Values estimated by a neural network for materials that may not exist (not calculations).

Calculations on hexagonal La(0001) deposited on Bi2O3(010) with ML-r2SCAN+rVV10 with HSE06 band edges (remark: this method failed a lab check) yield an electron barrier of 0.7 eV.